Estimated by a model fitted to DFT

θ-alumina (space group C2/m, no. 12), molybdenum dopant on an aluminum site next to a fluorine dopant on an oxygen site (Mo_Al–F_O)
functional: surrogate hybrid DFT (HSE06)
remark: shallow levels aren't counted
transition level above valence band (+1/0): 4.79 eV

o-hafnium oxide (space group Pca2_1, no. 29), selenium dopant on an oxygen site next to a nitrogen dopant on an oxygen site (Se_O–N_O)
functional: surrogate hybrid DFT (HSE06)
remark: shallow levels aren't counted
transition level above valence band (+3/+1): 1.83 eV

α-quartz silica (space group P3_221, no. 154), missing oxygen atom next to a beryllium dopant on a silicon site (V_O–Be_Si)
functional: estimated hybrid DFT (HSE06)
remark: shallow levels aren't counted
transition level above valence band (-1/-2): 5.62 eV